Neural-network predictions for real and hypothetical materials

Formula & Functional & Remark & Predicted electronic gap counting tail states [eV] \\
\hline
amorphous As94Ti6 oxynitride with 29% N & ML-HSE06 & a learned potential made the glass & 3.06 \\